Surrogate-model predictions for possibly hypothetical materials (not first-principles results):

melt-quenched amorphous Al0.46Ti0.22Si0.19B0.13Ox was studied in ML-r2SCAN+rVV10 (remark: a learned potential made the glass), where its Young's modulus E equals 104 GPa. Within ML-r2SCAN+rVV10, Ca (110) on a BaSi2O5 (100) substrate (remark: this method failed a lab check) is found to have a work of separation (WoS) of 0.7 J/m2. Zn2AsAt [Pna21] (temperature: 300) was studied in ML-r2SCAN+rVV10, where its mean κ_lat at 300 K with no phonon–isotope scattering (r2SCAN phonon BTE) equals 0.7 W/(m K). a film of Li2S (110) on Cu2ZnSnS4 (001), coincidence cell 2 was studied in ML-r2SCAN+rVV10 with HSE06 band edges, where its VBO (Li2S relative to Cu2ZnSnS4) equals -1.2 eV. WSi2N4 monolayer in contact with W (110) was studied in ML-r2SCAN+rVV10, where its unrelaxed W_sep equals 0.4 J/m2. Within ML-r²SCAN, In and Re on each other's sites in ReIn2 [I41/amd] (charge: 0) is found to have a swap energy ΔE_swap for two nearby atoms of 1.8 eV. A neutral Ge vacancy in GeN2 [I-4m2] (Ge-rich) was studied in ML-r²SCAN, where its formation energy equals 4.1 eV. a-SiO2 covered by BiCa was studied in ML-r²SCAN (remark: a learned potential made the glass; this method failed a lab check), where its EWF equals 3.3 eV. The (101) surface of Ca2GeO4 [Pbam] was studied in ML-r²SCAN, where its VBM depth below vacuum equals 4.7 eV. Within ML-r2SCAN+rVV10, melt-quenched amorphous titanium germanium oxide (Ge/(Ti+Ge) = 0.13) (remark: a learned potential made the glass) is found to have a gravimetric density of 4.0 g/cm3. Within ML-r²SCAN, the LaNiSnGe(010) surface [No. 63] is found to have a vacuum work function of 4.6 eV. Within ML-r²SCAN, I3Ag3Fe8 [No. 166] is found to have a predicted energy band gap of 0.0 eV. Within ML-r2SCAN+rVV10 with HSE06 band edges, TiB2 (0001) on top of Ga2AsP (100) [zincblende (110)] (remark: this method failed a lab check) is found to have a barrier height Φ_Bn of 0.8 eV. monolayer MoTe2 on Ag(111) was studied in ML-r2SCAN+rVV10, where its unrelaxed W_sep equals 0.8 J/m2. a solid solution of technetium in silver at a temperature of 500 K was studied in ML-r²SCAN, where its Gibbs energy of GB segregation equals 0.0 eV. the β-Al0.75Ga1.25O3–β-Al0.25In0.25Ga1.5O3 heterointerface on a (010) β-AlIn0.5Ga0.5O3 substrate was studied in an ML model of a dielectric-dependent hybrid + SOC (remark: this method failed a lab check), where its VBO (β-Al0.75Ga1.25O3 relative to β-Al0.25In0.25Ga1.5O3) equals 0.0 eV.